Surrogate-model predictions

Compound & Theory & Remark & Result \\
\hline
P2/c InNbO4(010) on I-42m Zr3GeO8(001) & ML-r2SCAN+rVV10 & - & separation work 2.48 J m⁻² \\
orthorhombic ZrSi(010)/ε-GaSe(0001) interface & ML-r2SCAN+rVV10 & this method failed a lab check: work of separation & separation work 0.28 J m⁻² \\
P6/mmm FeSn(0001) on P6/mmm ZrB2(10-11) & ML-r2SCAN+rVV10 & - & separation work 3.91 J m⁻² \\
orthorhombic TiGe2(010)/trigonal SrMg2Bi2(0001) interface & ML-r2SCAN+rVV10 & this method failed a lab check: work of separation & separation work 1.22 J m⁻² \\
P63/mmc TaS2(0001) on R-3m PdCoO2(01-15) & ML-r2SCAN+rVV10 & - & separation work 1.36 J m⁻² \\
hexagonal TaB2(10-11)/tetragonal Ba2CaWO6(112) interface & ML-r2SCAN+rVV10 & this method failed a lab check: work of separation & separation work 1.66 J m⁻² \\
α-CdP2(100)/hexagonal AlN(10-10) interface & ML-r2SCAN+rVV10 & - & separation work 1.56 J m⁻² \\
R-3 CaSnO3(0001) on R-3m NaScO2(0001) & ML-r2SCAN+rVV10 & - & separation work 1.93 J m⁻² \\
cubic TaN(100)/cubic KMgF3(100) interface & ML-r2SCAN+rVV10 & this method failed a lab check: work of separation & separation work 0.62 J m⁻² \\
β-Ta2N(10-10)/B2 TbMg(100) interface & ML-r2SCAN+rVV10 & - & separation work 3.23 J m⁻² \\
R-3m PdCoO2(0001) on P-3m1 BaMg2P2(0001) & ML-r2SCAN+rVV10 & this method failed a lab check: work of separation & separation work 2.94 J m⁻² \\
monoclinic Cu2GeS3(010)/rhombohedral NaRhO2(10-14) interface & ML-r2SCAN+rVV10 & - & separation work 1.33 J m⁻² \\
tetragonal LaOBr(001)/tetragonal CdSnAs2(100) interface & ML-r2SCAN+rVV10 & - & separation work 0.34 J m⁻² \\
cubic ThN(100)/orthorhombic TiGe2(010) interface & ML-r2SCAN+rVV10 & - & separation work 1.83 J m⁻² \\
Os(0001)–SrO-terminated SrTiO3(001) (cubic perovskite structure) interface & ML-r2SCAN+rVV10 & this method failed a lab check: a work of adhesion's change between two substrates & ideal work of separation (W_sep) 0.78 J m⁻² \\
cubic Fe4N(100)/fcc Al(100) interface & ML-r2SCAN+rVV10 & - & separation work 4.08 J m⁻² \\
orthorhombic OsP2(010)/cubic C(110) interface & ML-r2SCAN+rVV10 & - & separation work 3.21 J m⁻² \\
orthorhombic AuSn4(010)/monoclinic Ga2Se3(010) interface & ML-r2SCAN+rVV10 & this method failed a lab check: work of separation & separation work 0.56 J m⁻² \\
hexagonal Zr5Ge3(10-10)/cubic ZnAl2O4(110) interface & ML-r2SCAN+rVV10 & this method failed a lab check: work of separation & separation work 2.53 J m⁻² \\
Fm-3m YSe(100) on Fm-3m Pd(111) & ML-r2SCAN+rVV10 & - & separation work 3.13 J m⁻² \\
C15 YPt2(111)/monoclinic NbTe2(20-1) interface & ML-r2SCAN+rVV10 & - & separation work 1.84 J m⁻² \\
P63/mcm Zr5Al3C(10-10) on P63/mmc Be(10-11) & ML-r2SCAN+rVV10 & - & separation work 3.06 J m⁻² \\
P63/mcm Hf5Si3(10-10) on P63/mmc Ti2InN(0001) & ML-r2SCAN+rVV10 & - & separation work 4.45 J m⁻² \\
P63/mmc LiO(10-12) on Pmn21 Cu3AsS4(110) & ML-r2SCAN+rVV10 & - & separation work 0.66 J m⁻² \\